Learned estimates of DFT results for real and hypothetical materials.

formula, symmetry, theory, mean sound speed [km/s]
CsKGaSNO4, P1, ML-r2SCAN, 2.24